Learned estimates of DFT results for materials that may not exist (not first-principles results)

When CoCuZnGa (110) in P4mm is calculated with ML-r²SCAN, the meta-GGA (r2SCAN) adsorption energy for *H is -0.35 eV.
We ran ML-RPBE on Ti3AsTe3 (30-31) in P63/m and found that its energy of oxygen adsorption with the revised Perdew–Burke–Ernzerhof (RPBE) functional is -1.43 eV.
When CeSeS (010) in Pc is calculated with ML-RPBE, the DFT-RPBE OH adsorption energy is -0.03 eV.
When TiPd8 (001) in I4/mmm is calculated with ML-r²SCAN, the meta-GGA (r2SCAN) adsorption energy for *F is 0.17 eV.
When ZrTaN4 (11-1) in P21/c is calculated with ML-RPBE, the energy of hydrogen adsorption with the revised Perdew–Burke–Ernzerhof (RPBE) functional is -0.98 eV.
We ran an ML model of the study of adsorption in HSE06 (starting from r2SCAN+rVV10's structures) on NaIr2Si2 (213) in I4/mmm and found that its HSE06 ΔE_ads(S) is -1.84 eV.
When the (001) surface of Mn2AgAu6 in C2/m is calculated with ML-RPBE, the energy of carbon adsorption with the revised Perdew–Burke–Ernzerhof (RPBE) functional is 4.23 eV.
We ran ML-RPBE on Hg12Bi2Sb3 (131) in Cmmm and found that its DFT-RPBE OH adsorption energy is 0.47 eV.
We ran an ML model of the study of adsorption in HSE06 (starting from r2SCAN's structures) on the (130) surface of Sc2PtAs in Cmcm and found that its HSE06 ΔE_ads(O) is -1.49 eV.
We ran an ML model of the study of adsorption in HSE06 (starting from r2SCAN's structures) on VBO4 (101) in I41/amd and found that its energy of adsorption of OH from the Heyd–Scuseria–Ernzerhof (HSE06) functional is 2.32 eV.
When AgPdPt6 (111) in Fm-3m is calculated with ML-RPBE, the energy of hydrogen adsorption with the revised Perdew–Burke–Ernzerhof (RPBE) functional is -0.41 eV.
We ran ML-r²SCAN on Au2Ag (0001) in P-3m1 and found that its meta-GGA (r2SCAN) adsorption energy for *F is 0.61 eV.